Machine-learning estimates for possibly hypothetical materials (not simulated directly).

We ran ML-HSE06 with spin-orbit coupling where it matters, over all directions on Ca2GaPN4 [I-4] and found that its electron effective mass is 0.50 m_0.
When MgMnVO4 [P-1] is calculated with ML-r2SCAN+U, the electron effective mass is 8.1 m_0.
When Pr5Gd2Ir2O15 [I-4] is calculated with ML-r2SCAN, the electron effective mass is 7.1 m_0.
When C3H4Cl2N4O4 [Cc] is calculated with ML-r2SCAN+rVV10, the electron effective mass is 9.8 m_0.
We ran ML-r2SCAN+U+rVV10 on Ti14CoI14Br9Cl7 [Pm] and found that its electron effective mass is 14.1 m_0.
We ran ML-r2SCAN on Sr2DySbO6 [Fm-3m] and found that its electron effective mass is 0.39 m_0.
We ran ML-r2SCAN+rVV10 on AlI3Cl4 [Pmn21] and found that its electron effective mass is 2.9 m_0.
When LaBe2B2O6F [Pmn21] is calculated with ML-r2SCAN+rVV10, the electron effective mass is 16.9 m_0.
We ran ML-r2SCAN on RbBaFe3O6 [C2221] and found that its electron effective mass is 18.8 m_0.
We ran ML-r2SCAN, without spin-orbit coupling, over all directions on Ca7Zn3O10 [Pmmn] and found that its electron effective mass is 0.43 m_0.
We ran ML-r2SCAN+rVV10 on C12H18Cl2O3S [P-1] and found that its electron effective mass is 8.5 m_0.
We ran ML-r2SCAN+rVV10 on Np(ClO3)4 [P42/n] and found that its electron effective mass is 31 m_0.
When C12H24Cl4IrN6O8P2 [P-1] is calculated with ML-r2SCAN+rVV10, the electron effective mass is 24.3 m_0.
When K3VO(CO3)(O2)2 [Cm] is calculated with ML-r2SCAN, the electron effective mass is 14.7 m_0.
When C12H8HgN2O4S [P-421m] is calculated with ML-r2SCAN+rVV10, the electron effective mass is 4.5 m_0.
We ran ML-r2SCAN+U on Bi3TiO7 [Pm] and found that its electron effective mass is 2.06 m_0.
When CuTe2Cl [P21/c] is calculated with ML-r2SCAN+rVV10, the electron effective mass is 0.76 m_0.
When ZnCuO2 [Cmcm] is calculated with ML-r2SCAN, the electron effective mass is 2.37 m_0.
We ran ML-r2SCAN+U on SrCa7Zr12O32 [Cm] and found that its electron effective mass is 1.61 m_0.
We ran ML-r2SCAN on NaTmSiO4 [P-43m] and found that its electron effective mass is 0.46 m_0.
We ran ML-r2SCAN on K3NaH16F20 [Pna21] and found that its electron effective mass is 0.66 m_0.
When RuAuF7 [Pnma] is calculated with ML-r2SCAN, the electron effective mass is 9.3 m_0.
When CsAg3ZrSe4 [P-43m] is calculated with ML-r2SCAN+rVV10, the electron effective mass is 0.33 m_0.
When MgGaAsS [R3m] is calculated with ML-r2SCAN, the electron effective mass is 0.144 m_0.